A fitted model's guesses for real and hypothetical materials:

ML-r2SCAN+rVV10 with HSE06 band edges run on Sr3AlP3 [Cmce], oxygen at the phosphorus position, defect formation energy minimized over growth conditions (remark: further charges may be stable) finished: formation energy with the Fermi level at midgap = 0.80 eV
ML-r²SCAN run on Ga6CoIr5 [Cmmm] finished: enthalpy of formation = -0.38 eV per atom
ML-r²SCAN run on SrC2 [Immm] finished: enthalpy of formation = -0.10 eV per atom
an ML model of a dielectric-dependent hybrid + SOC run on interface of KTaO3 with LaAlO3 grown on CaSnO3(001) (remark: this method failed a lab check) finished: CBM of LaAlO3 relative to KTaO3 = 1.79 eV
ML-r2SCAN+rVV10 with HSE06 band edges run on P63/mmc Mg(0001) on I4/mmm Ba4As2O(001) (remark: this method failed a lab check) finished: electron injection barrier = 0.12 eV
ML-r2SCAN with HSE06 band edges run on ZnAl2O4 [Fd-3m], beryllium at the aluminum position (remark: further charges may be stable) finished: (0/-) defect level above the top of the valence band = 1.68 eV
ML-r2SCAN+rVV10 with HSE06 band edges run on F-43m InAs(110) on Cc BiScO3(010) finished: VBM of InAs relative to BiScO3 = 2.12 eV
ML-r2SCAN+rVV10 with HSE06 band edges run on LiF(100)/InGaO3(11-20) finished: VBM of LiF relative to InGaO3 = -2.83 eV